{"formula": "SnLiCl3", "sg": "R3c", "xc": "ML-hybrid DFT (HSE06)", "predicted least direct gap [eV]": 4.68}
{"formula": "N3HClS3", "sg": "P21/c", "xc": "ML-r²SCAN+rVV10", "predicted least direct gap [eV]": 2.17}
{"formula": "Ga6Sc4MgO16", "sg": "C2/m", "xc": "ML-hybrid DFT (HSE06)", "predicted least direct gap [eV]": 5.10}
{"formula": "Zn2OS", "sg": "P-4m2", "xc": "ML-HSE06+D3", "predicted least direct gap [eV]": 2.34}
{"formula": "Sn3Al3Ir8Ta8Li3Ge2", "sg": "R3m", "xc": "ML-r²SCAN+rVV10", "predicted least direct gap [eV]": 1.08}
{"formula": "Li2S2O6·2H2O", "sg": "Pnma", "xc": "ML-GW (G0W0 from r²SCAN)", "predicted least direct gap [eV]": 9.20}
{"formula": "TiInAgO4", "sg": "P2/m", "xc": "ML-r²SCAN+rVV10", "predicted least direct gap [eV]": 1.69}
{"formula": "AgCuAl2O4", "sg": "P-6m2", "xc": "ML-hybrid DFT (HSE06)", "predicted least direct gap [eV]": 3.26}
{"formula": "Bi3Nd19Sr5S29", "sg": "P1", "xc": "ML-DFT (r2SCAN)", "remark": "4f levels left out", "predicted least direct gap [eV]": 0.96}
{"formula": "AlPON2", "sg": "Cc", "xc": "ML-DFT (r2SCAN)", "predicted least direct gap [eV]": 5.18}
{"formula": "C22H13ClP2", "sg": "P-1", "xc": "ML-r²SCAN+rVV10", "predicted least direct gap [eV]": 3.04}
{"formula": "BiInP2", "sg": "Pmn21", "xc": "ML-r²SCAN+rVV10", "predicted least direct gap [eV]": 0.71}
{"formula": "K3BO3", "sg": "Pbam", "xc": "ML-hybrid DFT (HSE06)", "predicted least direct gap [eV]": 4.32}
{"formula": "Mo4ZnCa4Sr7O24", "sg": "Pmmn", "xc": "ML-hybrid DFT (HSE06)", "predicted least direct gap [eV]": 3.24}
{"formula": "ZrAl3Si4Tc3Rh2", "sg": "P1", "xc": "ML-DFT (r2SCAN)", "predicted least direct gap [eV]": 0.53}
{"formula": "LaCdLiF6", "sg": "P-31c", "xc": "ML-hybrid DFT (HSE06)", "predicted least direct gap [eV]": 7.79}
{"formula": "NaCu2VO4", "sg": "C2/c", "xc": "ML-hybrid DFT (HSE06)", "predicted least direct gap [eV]": 2.59}
{"formula": "Co6AsP3H4S2O24", "sg": "P21/c", "xc": "ML-r²SCAN+U+rVV10", "predicted least direct gap [eV]": 3.38}
{"formula": "Nb7ScNa26O32", "sg": "P1", "xc": "ML-DFT (r2SCAN)", "predicted least direct gap [eV]": 3.93}
{"formula": "Sn2Ge13P13H42N2", "sg": "P-1", "xc": "ML-r²SCAN+rVV10", "predicted least direct gap [eV]": 1.45}
{"formula": "GeMoO4", "sg": "Cmmm", "xc": "ML-hybrid DFT (HSE06)", "predicted least direct gap [eV]": 1.21}
{"formula": "Cu2FeNbO6", "sg": "Pnma", "xc": "ML-hybrid DFT (HSE06)", "predicted least direct gap [eV]": 3.01}
{"formula": "Mg3Ca9Na6Sb8P2", "sg": "P31", "xc": "ML-hybrid DFT (HSE06)", "predicted least direct gap [eV]": 1.72}
{"formula": "AuPb2BiS6Br2", "sg": "C2/m", "xc": "ML-hybrid DFT (HSE06)", "predicted least direct gap [eV]": 1.50}
{"formula": "ZnRbBS3", "sg": "P31m", "xc": "ML-r²SCAN+rVV10", "predicted least direct gap [eV]": 2.99}
{"formula": "K4GeO3(NH2)2", "sg": "P21/c", "xc": "ML-hybrid DFT (HSE06)", "predicted least direct gap [eV]": 4.27}
{"formula": "Ba2Al2Cu2SiTe8", "sg": "I-42m", "xc": "ML-HSE06+D3", "predicted least direct gap [eV]": 1.50}
{"formula": "GaScF6", "sg": "R-3", "xc": "ML-DFT (r2SCAN)", "predicted least direct gap [eV]": 7.49}
{"formula": "K4SiSe4", "sg": "P42/nmc", "xc": "ML-r²SCAN+rVV10", "predicted least direct gap [eV]": 2.91}
{"formula": "Ga3S4", "sg": "Pnnm", "xc": "ML-r²SCAN+rVV10", "predicted least direct gap [eV]": 2.26}
{"formula": "Ca6B2S9", "sg": "P-3m1", "xc": "ML-r²SCAN+rVV10", "predicted least direct gap [eV]": 2.51}
{"formula": "VCa3O4", "sg": "R-3m", "xc": "ML-r²SCAN+U", "predicted least direct gap [eV]": 2.53}